Estimated by a model fitted to DFT

Crystal	Case	Theory	Kinetic barrier to long-range diffusion [eV]
tetragonal ZrO2	Ta_Zr + V_Zr complex with charge -3	estimated r2SCAN	3.6